ML estimates for known or invented materials:

Calculations on RuTe2 (Pa-3, no. 205) with ML-r²SCAN, quasi-harmonic to first order yield a mean linear thermal expansion at 300 K by r2SCAN of 7.8 10⁻⁶/K.

Calculations on an In/InP (001) stack with ML-r2SCAN yield an interface energy of 0.37 J/m².

Calculations on amorphous silicon titanium scandium oxynitride (Ti/(Si+Ti+Sc) = 0.27, Sc/(Si+Ti+Sc) = 0.12, N/(N+O) = 0.24) with ML-r2SCAN (remark: a learned potential made the glass) yield an estimated gap with tail states of 2.22 eV.

With ML-r²SCAN+rVV10, we obtain for ZrSnSe3 (P21/m, no. 11) an estimated band gap of 0.22 eV.

With ML-r²SCAN+rVV10 with HSE06 band edges, we obtain for LaMg (100) deposited on cubic MgF2 (110) (remark: this method failed a lab check) an electron barrier of 1.73 eV.

With ML-r2SCAN, we obtain for La3PdPt3RhO13 (P3m1, no. 156) (remark: without LO-TO splitting) a highest zone-center phonon of 645 cm-1.

Calculations on the Na2Ni2GaTe5 (201) surface (C2, no. 5) with ML-r2SCAN yield a surface energy of 0.23 J/m2.

Calculations on PbPd2TiO5 (P21/c, no. 14) with ML-r2SCAN yield an electron effective mass of 1.04 m_e.

With ML-HSE06, we obtain for RbNaBiF6 (P-31c) an estimated band gap of 1.36 eV.

Calculations on NaMn4V3As7O25 (P1, no. 1) with ML-r²SCAN+U yield a hole mass of 20.0 m_e.

With ML-r2SCAN, we obtain for amorphous Ni0.51Co0.36P0.13 (remark: a learned potential made the glass) a formation energy of -0.07 eV/atom.

With ML-r2SCAN, we obtain for an YZn12/Ge (001) stack an interface energy of 0.76 J/m².